{"compound": "CsBe2Ni2F9", "space_group": "R3m", "method": "ML-r²SCAN+U", "CBM effective mass [m₀]": 26.1}
{"compound": "CeSnAsN", "space_group": "R-3m", "method": "ML-r²SCAN+rVV10", "CBM effective mass [m₀]": 14.1}
{"compound": "Mg2Cd3Br6Cl4", "space_group": "R-3m", "method": "ML-r²SCAN+rVV10", "CBM effective mass [m₀]": 0.38}
{"compound": "Sr3CaPr8Te16", "space_group": "P-6", "method": "ML-r²SCAN+rVV10", "CBM effective mass [m₀]": 0.53}
{"compound": "Sr2Al2S5", "space_group": "Pbca", "method": "ML-DFT-r2SCAN", "CBM effective mass [m₀]": 0.85}
{"compound": "ordered CdSe0.25S0.75", "space_group": "P-43m", "method": "ML-DFT-r2SCAN", "CBM effective mass [m₀]": 0.146}
{"compound": "SnH10C13N2", "space_group": "R3", "method": "ML-r²SCAN+rVV10", "CBM effective mass [m₀]": 4.0}
{"compound": "P4H4Li2O6", "space_group": "P3m1", "method": "ML-r²SCAN+rVV10", "CBM effective mass [m₀]": 1.43}